Estimates from a network trained on simulations for known or invented materials (not first-principles results)

calcium in Im$\bar{3}$m, cubic, dilute solid solution of niobium by ML-DFT (r2SCAN) => heat of solution from its element 1.55 eV